| Compound | Symmetry | Functional | Phonon free energy Fph(1000 K) [meV/atom] |
|---|---|---|---|
| AgZn2AlTe4 | I-42m, tetragonal | ML-r2SCAN+rVV10 | -474 |
| MgCdZn2Te4 | I-42m, tetragonal | ML-r2SCAN+rVV10 | -482 |